These notes report only estimates from a machine-learned model of what the named methods would give, not calculations or measurements. Some random noise has been added.

Within ML-r²SCAN, the impurity-modified work of separation for O-terminated PtCoO2 (0001) covered first with Cl at a coverage of 0.82 ML and then with Pd (001) (remark: not checked against measurements) comes to 0.1 J/m2.
The ML-r²SCAN data give the work of separation (relaxed separated slabs minus the joined interface, per unit area, with the impurity on its preferred side) for an overlayer of Ir (001) on RuB2 (110) with 1/3 ML of Cl at the buried interface (remark: not checked against measurements) as 0.5 J/m2.
The ML-HSE E$_{bind}$ (neutral pair from neutral constituents, energy released on pairing) for Pt on Hf's site next to interstitial Cr in HfZrO4 (Pc, an ordered alloy) is about 5.8 eV.
Using ML-HSE, we find that the total binding energy (fully separated minus clustered, neutral charge states throughout) for the Se3InV cluster in diamond cubic Si (Fd-3m) is 9.3 eV.
For reference, the ML-r2SCAN+rVV10 work of adhesion (energy per area to part the interface into relaxed surfaces, leaving the impurity where the energy is lower) for Sn (100) on ZnAl2O4 (001) with Zr at 8.5 atoms per nm² where the two meet (remark: this method failed a lab check: a work of adhesion's change between two substrates) is about 1.8 J/m2.
The table lists the ML-HSE binding energy (positive if they attract) (between neutral defects) for the Ta–Ag complex (Taᵢ–Agᵢ) in 4H-SiC as 2.0 eV.
The ML-HSE prediction for the association energy (positive means attraction) for neutral pair from neutral constituents of a pair made of tantalum replacing indium and silicon replacing phosphorus in InP is 1.1 eV.
The pairing energy (> 0 is attractive) for neutral pair from neutral constituents obtained with ML-HSE for a defect pair of an O-site vacancy and Be substituting for Si in alpha-quartz SiO2 is 5.2 eV.
For the relaxed separation work of O-terminated PtCoO2 (0001) covered first with Cl at an areal density of 8.3 nm^-2 and then with Au (111) (remark: not checked against measurements), ML-r²SCAN yields 0.0 J/m2.
The ML-r2SCAN+rVV10 value of the relaxed film-substrate work of separation for the CuPd (110)-on-La2SiO5 (-101) interface carrying 12.4 atoms of Si per square nanometre (remark: this method failed a lab check: a work of adhesion's change between two substrates) is 0.9 J/m2.
ML-HSE | Se on O's site next to interstitial S in rutile GeO2 (P42/mnm) | pairing energy (positive means attraction) for neutral pair from neutral constituents | about 0.6 eV
